Surrogate-model predictions

compound & system & method & remark & transition level ε(-2/-3) measured from the VBM [eV] \\
\hline
baddeleyite-type hafnium dioxide & complex formed by a Ta atom occupying a Hf lattice site and an As atom occupying a Hf lattice site & surrogate DFT-HSE06 & shallow levels aren't counted & 5.07 \\